Machine-learning estimates, not calculations

formula & theory & remark & result \\
\hline
YP(100) on a NiSb(10-10) substrate & surrogate r²SCAN+rVV10 & - & work of separation (WoS) 0.82 J/m2 \\
Ga(010)/rock salt-type HfN(001) stack & surrogate r²SCAN+rVV10 & this method has passed no lab check, and failed one on pairs that react & interfacial cleavage energy 2.11 J/m2 \\
Ba$_2$BiSbO$_6$(01-12) on a KF(100) substrate & surrogate r²SCAN+rVV10 & - & work of separation (WoS) 0.49 J/m2 \\
CuAl$_2$(101) on a Sc$_5$Ge$_3$(10-11) substrate & surrogate r²SCAN+rVV10 & - & work of separation (WoS) 2.55 J/m2 \\